# Machine-learning estimates for real and hypothetical materials (not simulated directly)

When a film of Pb (111) on BiOCl (001) (matlockite type) is calculated with ML-r2SCAN+rVV10 (remark: this method failed a lab check), the ideal work of separation is 0.3 J/m^2.

When cubic HfRu (110) on a rhombohedral Al2O3 (01-12) substrate, fit 2 is calculated with ML-r2SCAN+rVV10 (remark: this method failed a lab check), the ideal work of separation is 2.0 J/m^2.

We ran ML-r2SCAN+rVV10 on rhombohedral IrF3 (10-11) on a body-centered tetragonal In (110) substrate (remark: this method failed a lab check) and found that its ideal work of separation is 2.3 J/m^2.

We ran ML-DFT (r2SCAN) on NiCo2IrSe8 in P2/m, #10 and found that its unscreened plasma frequency is 2.3 eV.

When a neutral Ti vacancy defect in ZrTi2C in R-3m, #166 (Ti-rich) is calculated with ML-DFT (r2SCAN), the E_f is 3.9 eV.

We ran ML-r2SCAN+U on Ti2V2O7 in C2/m (remark: without LO-TO splitting) and found that its highest Γ-point phonon frequency is 885 cm-1.

We ran ML-DFT (r2SCAN) on NaLi7Zn6In2 in P-6 and found that its unscreened plasma frequency is 5.1 eV.

We ran ML-r2SCAN+rVV10 with HSE06 band edges on a cubic Li2S (111)/cubic SrTiO3 (100) heterostructure and found that its VBM of Li2S relative to SrTiO3 is 1.2 eV.

When a Mn-for-In substitution in In2O3 in R-3c, #167 is calculated with ML-r2SCAN with HSE06 band edges (remark: further charges may be stable), the (+/0) defect level above the top of the valence band is 2.0 eV.

When Ni3GeV2O9 in Pmm2, #25 is calculated with ML-DFT (r2SCAN), the static dielectric constant is 16.

We ran ML-DFT (PBEsol) on YCo2Ge in P63/mmc, #194 and found that its formation energy per atom is -0.4 eV atom⁻¹.

When F3H5N9 in P-1, #2 is calculated with ML-hybrid DFT (HSE06), the predicted electronic band gap is 5.2 eV.

We ran ML-HSE06 with spin–orbit coupling on In0.3125Al0.3125Ga0.375P/ZnS0.125Se0.875, (001) orientation, at the in-plane lattice constant of In0.625Al0.375P (remark: this method failed a lab check) and found that its VBM of In0.3125Al0.3125Ga0.375P relative to ZnS0.125Se0.875 is 0.4 eV.

When Ba5La8Zn4O21 in I4/m is calculated with ML-DFT (r2SCAN) (remark: without LO-TO splitting), the highest Γ-point phonon frequency is 579 cm-1.

When single-layer PdSe2 in contact with Rh (100) is calculated with ML-r2SCAN+rVV10, the unrelaxed W_sep is 3.1 J/m^2.

We ran ML-r2SCAN+rVV10 on C24H28O11S2 in C2, #5 and found that its formation energy per atom is -0.3 eV atom⁻¹.

We ran an ML model of a dielectric-dependent hybrid with spin–orbit coupling on Ba0.5Pb0.5HfO3/BaSnO3, (001) orientation, at the in-plane lattice constant of LaInO3 (remark: this method failed a lab check) and found that its CBM of BaSnO3 relative to Ba0.5Pb0.5HfO3 is -2.2 eV.

When Ba0.5Pb0.5Ti0.5Ge0.5O3/SrTiO3, (001) orientation, at the in-plane lattice constant of SrZr0.25Sn0.75O3 is calculated with an ML model of a dielectric-dependent hybrid with spin–orbit coupling (remark: this method failed a lab check), the CBM of SrTiO3 relative to Ba0.5Pb0.5Ti0.5Ge0.5O3 is -0.5 eV.

When Ca-Ti-Zr-Sn glass (19 at.% Ti, 11 at.% Zr and 8 at.% Sn, balance Ca) is calculated with ML-DFT (r2SCAN) (remark: a learned potential made the glass; the modulus is about 15% above a fully relaxed glass's), the Young's modulus (Y) is 25 GPa.

When CoAl(110) on ZnAl2O4(001) (spinel structure) is calculated with ML-r2SCAN+rVV10 with HSE06 band edges, the n-type barrier height is 2.5 eV.

We ran an ML model of a dielectric-dependent hybrid with spin–orbit coupling on KNbO3/BaHf0.25Ti0.75O3, (001) orientation, at the in-plane lattice constant of K0.5Ag0.5TaO3 (remark: this method failed a lab check) and found that its CBM of BaHf0.25Ti0.75O3 relative to KNbO3 is 0.5 eV.

When interstitial Sb in NiSb2O4 in P21/c is calculated with ML-DD-RSH-CAM (remark: further charges may be stable), the (+/0) defect level above the top of the valence band is 2.5 eV.

When Ge-Si-S glass (32 at.% Si and 25 at.% S, balance Ge) is calculated with ML-r2SCAN+rVV10 (remark: a learned potential made the glass), the energy of formation from the elements is -0.1 eV atom⁻¹.

When YOS(100) surface in Cmce, #64 is calculated with ML-DFT (r2SCAN), the valence band maximum below the vacuum level is 5.9 eV.